Estimates, from a fitted model

# ML-estimated band gap [eV]; ML-estimated thermal conductivity [W/mK]; ML-estimated rigidity [GPa]
Ba2Zn0.9Cd0.1S3 | 3.14, 1.06, 25.6
La0.96Fe0.97Co0.03O3 | 2.05, 5.4, 77
GeCu2CdTe2S2 | 1.37, 1.52, 22.1
BaCuSc0.7Cr0.3S3 | 1.63, 1.01, 36.2
LiYSe2 | 2.86, 2.56, 26.4
Li4MnMoO6 | 2.13, 2.33, 56
Li2TaTl2FeSe6 | 1.11, 0.57, 11.9
NbPdICl | 1.08, 1.26, 18.1
KLi0.2Ag0.8O [Cmce] | 2.34, 1.37, 12.6
hafnium pyroarsenate [P-1] | 5.15, 5.7, 43.4
PdAu2O3F2 [P31m] | 1.28, 5.4, 28.3
Se0.01Pb0.99Cl2 | 4.35, 0.64, 10.5
Sr3Sn0.7Bi2.3Se8 [Pnma] | 0.73, 0.447, 20.4
NaPrSe2 | 2.76, 2.26, 23.4
TlInS0.2Se1.8 | 1.64, 0.440, 13.9
Pr2Ge2PdS6O [P-421m] | 2.06, 1.05, 27.6